Machine-learning estimates, not calculations

crystal  method  remark  work per unit area to separate the interface into two free surfaces [J m⁻²]
hexagonal Pm(0001)/tetragonal Pd₄Se(001) interface  estimated r²SCAN+rVV10  -  3.97
cubic YB₁₂(100)/cubic NdCd(100) interface  estimated r²SCAN+rVV10  -  3.72
tetragonal Y₂BiO₂(103)/cubic TbHg(110) interface  estimated r²SCAN+rVV10  -  1.47
cubic YPo(100)/tetragonal Mo₅Ge₃(100) interface  estimated r²SCAN+rVV10  -  1.8
P212121 GeF2(100) on Pna21 MgSiN2(010)  estimated r²SCAN+rVV10  -  1.36
orthorhombic W₂C(101)/monoclinic CuNbO₃(110) interface  estimated r²SCAN+rVV10  this method failed a lab check: work of separation  2.74
tetragonal CuInSe₂(101)/orthorhombic PbO(100) interface  estimated r²SCAN+rVV10  -  0.29
cubic K₃AuO(110)/orthorhombic LaScO₃(001) interface  estimated r²SCAN+rVV10  -  0.73
rhombohedral CaGa₂As₂(101̄4)/hexagonal MoS₂(0001) interface  estimated r²SCAN+rVV10  -  0.4
cubic Mg₃P₂(110)/orthorhombic Ag₂SO₄(011) interface  estimated r²SCAN+rVV10  -  1.9
cubic NdMg₂(111)/hexagonal CoSn(0001) interface  estimated r²SCAN+rVV10  -  3.16
hexagonal ThIr₅(0001)/rhombohedral Ti₈C₅(0001) interface  estimated r²SCAN+rVV10  -  6.34
tetragonal RuO₂(110)/cubic ScPtSb(110) interface  estimated r²SCAN+rVV10  this method failed a lab check: work of separation  2.83
hexagonal Tc(0001)/hexagonal WC(101̄0) interface  estimated r²SCAN+rVV10  -  5.55
R32 Ni3Se2(10-11) on Pm-3m Ti3AlC(100)  estimated r²SCAN+rVV10  -  3.13
C2/m TiO(001) on Pnma Ni2Si(100)  estimated r²SCAN+rVV10  -  2.73
trigonal NiTe₂(0001)/tetragonal AgAlSe₂(101) interface  estimated r²SCAN+rVV10  this method failed a lab check: work of separation  0.39
trigonal B₂O₃(011̄1)/hexagonal SrAgP(101̄4) interface  estimated r²SCAN+rVV10  -  0.66
trigonal Ta₂C(0001)/cubic NdMg₂(111) interface  estimated r²SCAN+rVV10  -  3.05
orthorhombic Ag₂BaSnS₄(001)/tetragonal Ba₂OTe(001) interface  estimated r²SCAN+rVV10  -  0.45
cubic LiH(100)/cubic BaSe(100) interface  estimated r²SCAN+rVV10  -  0.34
cubic LaN(100)/tetragonal ThCl₄(001) interface  estimated r²SCAN+rVV10  -  0.79
Pm-3m VTc(110) on Pbcn Mo2C(010)  estimated r²SCAN+rVV10  -  5.05
cubic Fe(100)/cubic YZn(100) interface  estimated r²SCAN+rVV10  -  3.22